Task: estimate the ML-r2SCAN meta-GGA result for Zr2TiN2 (C2/c).
Answer: Ranganathan–Ostoja-Starzewski anisotropy index 0.228